Estimates from a network trained on simulations for materials that may not exist (not first-principles results).

## ScSe (space group Fm-3m), (110) surface
ML-r2SCAN+rVV10 results
workfunction: 3.01 eV

## lithium gallate (space group R-3m, No. 166), C substituting for O
ML-r2SCAN with HSE06 band edges results
remark: further charges may be stable
(0/-) thermodynamic transition level above the valence band edge: 3.19 eV